the FeNi₃ (111)/barium peroxide (110) interface was studied in ML-r2SCAN+rVV10 with HSE06 band edges (remark: this method failed a lab check), where its p-type SBH equals 2.12 eV.